Cs₂KMg₃P₃ (cesium potassium magnesium phosphide) in P4/nmm, no. 129, Cs-on-Mg antisite defect (Cs_Mg), in the growth that favours it most by ML-r2SCAN with HSE06 band edges (remark: further charges may be stable) => formation energy (E_F = E_g/2) 2.08 eV
Au(111)/SnO₂(100) by ML-r2SCAN+rVV10 with HSE06 band edges => Φ_Bn -0.34 eV
Ir(111) contact to arsenene monolayer by ML-r2SCAN+rVV10 => ideal work of separation (unrelaxed) 1.99 J m⁻²
Nb₃GaC₂ (niobium gallium carbide) in P6₃/mmc, no. 194, (0001) facet by ML-r²SCAN => r2SCAN-calculated adsorption energy E_ads for NH₃ -1.37 eV